| formula | symmetry | functional | resistivity times mean free path along worst axis [×10⁻¹⁶ Ω m²] |
|---|---|---|---|
| MnTaAu5 | P21/m | ML-r2SCAN+rVV10 | 28.5 |